Machine-learning estimates for materials that may not exist (not simulated directly).

When amorphous Sn46In24Ge22W8 oxide is calculated with ML-r2SCAN with HSE06's shift (remark: a learned potential made the glass; this method failed a lab check), the estimated Tauc gap is 2.97 eV. We ran ML-r2SCAN with HSE06's shift on glassy Ge0.41Al0.25B0.2Ca0.14ON0.43 (remark: a learned potential made the glass; this method failed a lab check) and found that its estimated Tauc gap is 4.22 eV. We ran ML-r2SCAN with HSE06's shift on glassy Si0.65Mg0.25Ca0.1O1.12N0.35 (remark: a learned potential made the glass; this method failed a lab check) and found that its estimated Tauc gap is 5.52 eV. We ran ML-r2SCAN with HSE06's shift on glassy Ge12Se22S66 (at.%) (remark: a learned potential made the glass; this method failed a lab check) and found that its estimated Tauc gap is 2.15 eV. We ran ML-r2SCAN with HSE06's shift on glassy Hf0.67Sr0.18Zr0.15O0.21N1.08 (remark: a learned potential made the glass; this method failed a lab check) and found that its estimated Tauc gap is 2.76 eV. We ran ML-r2SCAN with HSE06's shift on glassy ZrO2–Y2O3 (75.8 mol% ZrO2, 24.2 mol% Y2O3) (remark: a learned potential made the glass; this method failed a lab check) and found that its estimated Tauc gap is 5.20 eV. We ran ML-r2SCAN with HSE06's shift on amorphous Mo45B45Zr10 oxynitride with 44% N (remark: a learned potential made the glass; this method failed a lab check) and found that its estimated Tauc gap is 3.10 eV. We ran ML-r2SCAN with HSE06's shift on glassy Sc2O3–HfO2–Al2O3 (37.5 mol% Sc2O3, 43.8 mol% HfO2, 18.8 mol% Al2O3) (remark: a learned potential made the glass; this method failed a lab check) and found that its estimated Tauc gap is 5.56 eV. When glassy Si0.74B0.26O0.77N0.74 is calculated with ML-r2SCAN with HSE06's shift (remark: a learned potential made the glass; this method failed a lab check), the estimated Tauc gap is 5.07 eV. We ran ML-r2SCAN with HSE06's shift on glassy Sc61Si14Te14Se11 (at.%) (remark: a learned potential made the glass; this method failed a lab check) and found that its estimated Tauc gap is 2.57 eV. When glassy B0.71Al0.29O1.15N0.24 is calculated with ML-r2SCAN with HSE06's shift (remark: a learned potential made the glass; this method failed a lab check), the estimated Tauc gap is 5.85 eV. When glassy Li45Ge23As32 (at.%) is calculated with ML-r2SCAN with HSE06's shift (remark: a learned potential made the glass; this method failed a lab check), the estimated Tauc gap is 1.60 eV. When glassy TiO2–Ta2O5–Bi2O3 (71.8 mol% TiO2, 17.3 mol% Ta2O5, 10.9 mol% Bi2O3) is calculated with ML-r2SCAN with HSE06's shift (remark: a learned potential made the glass; this method failed a lab check), the estimated Tauc gap is 3.96 eV. We ran ML-r2SCAN with HSE06's shift on amorphous Zr52Fe48 oxynitride with 60% N (remark: a learned potential made the glass; this method failed a lab check) and found that its estimated Tauc gap is 2.83 eV. When glassy In61Ge16Sb17Te6 (at.%) is calculated with ML-r2SCAN with HSE06's shift (remark: a learned potential made the glass; this method failed a lab check), the estimated Tauc gap is 0.27 eV. When glassy Ge53Te16S31 (at.%) is calculated with ML-r2SCAN with HSE06's shift (remark: a learned potential made the glass; this method failed a lab check), the estimated Tauc gap is 0.52 eV. We ran ML-r2SCAN with HSE06's shift on glassy Si14Te32Se15S39 (at.%) (remark: a learned potential made the glass; this method failed a lab check) and found that its estimated Tauc gap is 0.93 eV. When amorphous Y42B30Si28 oxide is calculated with ML-r2SCAN with HSE06's shift (remark: a learned potential made the glass; this method failed a lab check), the estimated Tauc gap is 6.39 eV. We ran ML-r2SCAN with HSE06's shift on glassy TiO2–SiO2–Lu2O3 (71.1 mol% TiO2, 27.4 mol% SiO2, 1.5 mol% Lu2O3) (remark: a learned potential made the glass; this method failed a lab check) and found that its estimated Tauc gap is 4.23 eV. When glassy Nb35Te53Se12 (at.%) is calculated with ML-r2SCAN with HSE06's shift (remark: a learned potential made the glass; this method failed a lab check), the estimated Tauc gap is 1.39 eV. We ran ML-r2SCAN with HSE06's shift on glassy Ge22Sb30Se48 (at.%) (remark: a learned potential made the glass; this method failed a lab check) and found that its estimated Tauc gap is 0.81 eV. When amorphous Al79Te21 oxide is calculated with ML-r2SCAN with HSE06's shift (remark: a learned potential made the glass; this method failed a lab check), the estimated Tauc gap is 4.28 eV. When amorphous Si83Hf17 oxide is calculated with ML-r2SCAN with HSE06's shift (remark: a learned potential made the glass; this method failed a lab check), the estimated Tauc gap is 6.50 eV. We ran ML-r2SCAN with HSE06's shift on glassy Al0.59Hf0.26Si0.15O1.04N0.44 (remark: a learned potential made the glass; this method failed a lab check) and found that its estimated Tauc gap is 4.43 eV.